1. HfTa2MnAlPd (space group P4mm): ML-r2SCAN predicted energy gap 0.00 eV
2. monolayer WSSe (Se side down) on Ni(111): ML-r2SCAN+rVV10 work per unit area to rigidly separate the interface 1.03 J/m2
3. tetragonal Pd5ScAs (space group P4/mmm), (113) facet: ML-r2SCAN work function 4.68 eV
4. C (110) (diamond structure)–Mo (110) interface: ML-r2SCAN+rVV10 (remark: this method failed a lab check) work of separation (WoS) 5.64 J/m2
5. cubic SnZnRb2F6 (space group Fm-3m): ML-HSE06 predicted energy gap 4.59 eV
6. monoclinic ZrHfS6 (space group Pm), temperature: 300: ML-r2SCAN+rVV10 direction-averaged phonon thermal conductivity of the isotopically pure crystal at 300 K from the Boltzmann transport equation with r2SCAN 11.4 W/m·K
7. tetragonal ScNaO2 (space group P43212), neutral vacant scandium site, Sc-rich: ML-r2SCAN formation energy E_f 13.76 eV
8. rhombohedral Rh6Nb7 (space group R-3m), Rh_Nb–Nb_Rh double antisite, charge: 0: ML-r2SCAN antisite pair formation energy (nearby sites) 0.66 eV